Surrogate-model predictions

We ran ML-estimated r2SCAN+rVV10 on a film of orthorhombic V₃B₄(110) on fcc Co(111) and found that its W_sep is 4.5 J/m².
When a film of cubic TaIr₃(100) on oP₁₀-CrB₄(101) is calculated with ML-estimated r2SCAN+rVV10, the W_sep is 5.5 J/m².
When a film of D03 Fe₃Al(100) on trigonal HfTe₂(0001) is calculated with ML-estimated r2SCAN+rVV10, the W_sep is 1.2 J/m².
We ran ML-estimated r2SCAN+rVV10 on a film of fcc Pt(110) on orthorhombic Pd₂B(101) and found that its W_sep is 4.1 J/m².